1. Cu4Lu2O5 (P21/c, No. 14), O_i, in the growth that favours it most: ML-r2SCAN with HSE06 band edges (remark: further charges may be stable) formation energy with Fermi level in mid gap 0.55 eV
2. WLu2O6 (P2/c, No. 13), F_O, in the growth that favours it most: ML-r2SCAN with HSE06 band edges (remark: further charges may be stable) formation energy with Fermi level in mid gap -0.76 eV
3. Al2Sn(BO3)2F2 (I41/amd), Cl on O's site, in the growth that favours it most: ML-r2SCAN with HSE06 band edges (remark: further charges may be stable) formation energy with Fermi level in mid gap 2.40 eV
4. Dy2Se2S (R-3m, No. 166), Va_Se, in the growth that favours it most: ML-r2SCAN+rVV10 with HSE06 band edges (remark: further charges may be stable) formation energy with Fermi level in mid gap 0.89 eV